Surrogate-model predictions

At the estimated r2SCAN+rVV10 level, Ni3P(101) (I-4) grown on CuAu(101) (P4/mmm) shows a work of separation (WoS) of 2.72 J/m². At the estimated r2SCAN+rVV10 level, Fd-3m Ti2C(100) on Cmcm ZrSi(010) shows a work of separation (WoS) of 2.89 J/m². According to estimated r2SCAN+rVV10, W(111) (Pm-3n) grown on Nb3Ge(111) (Pm-3n) has a work of separation (WoS) of 6.06 J/m². According to estimated r2SCAN+rVV10, NiAl(110) on top of HfSi2(111) (remark: this method has passed no lab check, and failed one on pairs that react) has an interfacial cleavage energy of 2.61 J/m². According to estimated r2SCAN+rVV10, MgGeAs2(001) (I-42d) grown on Mg3NF3(100) (Pm-3m) has a work of separation (WoS) of 1.04 J/m². According to estimated r2SCAN+rVV10, Cu6Sn5(100) (C2/c) grown on Ti5Te4(110) (I4/m) has a work of separation (WoS) of 0.89 J/m². According to estimated r2SCAN+rVV10, BaAg5(0001) (P6/mmm) grown on ScSb(100) (Fm-3m) has a work of separation (WoS) of 1.3 J/m². According to estimated r2SCAN+rVV10, LaGa2(0001) (P6/mmm) grown on Cr(110) (Im-3m) has a work of separation (WoS) of 3.32 J/m². According to estimated r2SCAN+rVV10, C2/m CoGe(100) on Fm-3m TbN(100) (remark: this method failed a lab check: work of separation) has a work of separation (WoS) of 1.85 J/m². At the estimated r2SCAN+rVV10 level, TiAl(101) on top of Zr-terminated CaZrO3(010) (remark: this method failed a lab check: a work of adhesion's change between two substrates) shows an interfacial cleavage energy of 1.85 J/m². According to estimated r2SCAN+rVV10, Al(110) (Fm-3m) grown on WC(11-20) (P-6m2) has a work of separation (WoS) of 3.59 J/m². According to estimated r2SCAN+rVV10, Pd(111) on top of tungsten carbide-type TaN(10−10) (remark: this method has passed no lab check, and failed one on pairs that react) has an interfacial cleavage energy of 2.41 J/m².